Machine-learning estimates, not calculations

We ran surrogate r²SCAN+rVV10 on a TaN (11-20) (P-62m)/Ti2C (110) junction and found that its work of separation is 4.43 J/m². When P213 PtAl(111) on Fm-3m Th(100) is calculated with surrogate r²SCAN+rVV10, the work of separation is 3.96 J/m². We ran surrogate r²SCAN+rVV10 on an YbSi2 (11-20)/MnPt (110) junction and found that its work of separation is 2.79 J/m². We ran surrogate r²SCAN+rVV10 on the Os (0001)/Zr-ended orthorhombic perovskite-type CaZrO3 (010) interface (remark: this method failed a lab check: a work of adhesion's change between two substrates) and found that its work of separation is 1.76 J/m². We ran surrogate r²SCAN+rVV10 on an Au (111)/HfSi2 (021) junction and found that its work of separation is 2.37 J/m². When a PdGe (011)/Y3Ge5 (011) junction is calculated with surrogate r²SCAN+rVV10, the work of separation is 1.73 J/m². When a Mo3B2 (201)/Hf2S (0001) junction is calculated with surrogate r²SCAN+rVV10, the work of separation is 4.52 J/m². When a NbO (100)/ScGe (111) junction is calculated with surrogate r²SCAN+rVV10, the work of separation is 2.98 J/m². We ran surrogate r²SCAN+rVV10 on a CoPt (001)/ThTe (110) junction and found that its work of separation is 3.57 J/m². When R-3m Bi(01-12) on C2/m MgV2O6(001) is calculated with surrogate r²SCAN+rVV10 (remark: this method failed a lab check: work of separation), the work of separation is 0.28 J/m². We ran surrogate r²SCAN+rVV10 on a VIr3 (100)/TiW (111) [bcc (111)] junction and found that its work of separation is 5.77 J/m². When a Hf2Ge (112)/GdAlO3 (110) junction is calculated with surrogate r²SCAN+rVV10 (remark: this method failed a lab check: work of separation), the work of separation is 2.21 J/m². We ran surrogate r²SCAN+rVV10 on a TbZn (100)/La2O2Te (102) junction (remark: this method failed a lab check: work of separation) and found that its work of separation is 1.31 J/m². We ran surrogate r²SCAN+rVV10 on P63/mmc Ti(0001) on I41/amd YVO4(110) (remark: this method failed a lab check: work of separation) and found that its work of separation is 2.72 J/m². When the Li (110)/cubic perovskite-type KMgF3 (110) interface is calculated with surrogate r²SCAN+rVV10 (remark: this method failed a lab check: a work of adhesion's change between two substrates), the work of separation is 0.73 J/m². When a Mg (0001)/BaSiO3 (001) junction is calculated with surrogate r²SCAN+rVV10 (remark: this method failed a lab check: work of separation), the work of separation is 0.67 J/m².